Estimates, from a fitted model

For each compound: ML-estimated band gap [electron volts]; ML-estimated Debye temperature [K]
Ce2Sm2V2O11: 2.14 380
Sr0.5Sn0.5Se: 1.24 210
SrP2Se6Cu2: 2.11 200
Cs2AgBi0.42Sb0.58Br6: 2.14 140
GdBa2Te5Al: 1.52 170
Lu0.97Pr0.03NO4: 4.46 330
Co0.1222Cu1.0998Ga5.187Se7.591: 1.77 260
Tm2CuIr2S2O14: 1.75 330
ErV5O14: 2.28 400
BeZn3Ge2Te4Se4: 1.32 240
Ag3Mn(AsO4)2 (C2/m): 2.23 250
Li2NiTi3O8: 2.64 630
Ge0.4Sn0.6S: 1.32 230
Ba2Sb1.3As0.7Se3S2: 1.46 200
SrMnSi2O6: 5.12 500
Fe2SeS4 (P213): 0.90 460
NaAlSi3Se8: 3.02 210
HgCr2Te0.08Se3.92: 0.68 200
AgBS2: 3.36 280
Na2Al2GeSe6: 2.75 200
Na2MgGe: 0.62 310
Ce1.6Dy0.4O3: 2.60 360
SrCuTeI: 2.39 160
GdV2BiAs2O13: 2.76 350